# Neural-network predictions (not simulated directly)

When Na$_{3}$PaNp$_{2}$S$_{6}$ (sodium protactinium neptunium sulfide) [#12] is calculated with ML-r2SCAN, the B$_{0}$ is 50.4 GPa. We ran ML-r2SCAN on Hf$_{2}$Co$_{3}$PdIn$_{2}$ intermetallic [#224] and found that its B$_{0}$ is 147 GPa. When Ta$_{5}$AlGe$_{4}$B$_{4}$ [#111] is calculated with ML-r2SCAN, the B$_{0}$ is 203 GPa. When UY$_{2}$C$_{2}$ [P$\bar{3}$m1] is calculated with ML-r2SCAN+D4, the B$_{0}$ is 79 GPa. We ran ML-PBEsol on Ti3TaN4 [Pm-3m] and found that its B$_{0}$ is 322 GPa. We ran ML-r2SCAN on aluminate sodalite Ca$_{4}$Al$_{6}$O$_{12}$Te and found that its B$_{0}$ is 94 GPa. When Na$_{8}$Pu$_{7}$NpO$_{28}$ (sodium plutonium neptunium oxide) [#44] is calculated with ML-r2SCAN+U, the B$_{0}$ is 87 GPa. When Cs2Tl5Mo3O13 [I-42d] is calculated with ML-r2SCAN+U, the B$_{0}$ is 24.5 GPa. We ran ML-PBEsol on RuGa3Al2 [P-3m1] and found that its B$_{0}$ is 112 GPa. We ran ML-r2SCAN+U on Cs3VF6 [P21/c] and found that its B$_{0}$ is 31.3 GPa. When Mg$_{4}$Pt$_{7}$Si$_{6}$ (magnesium platinum silicide) [#229] is calculated with ML-r2SCAN, the B$_{0}$ is 162 GPa. We ran ML-r2SCAN on Sr$_{2}$NNbO$_{6}$ [#14] and found that its B$_{0}$ is 104 GPa.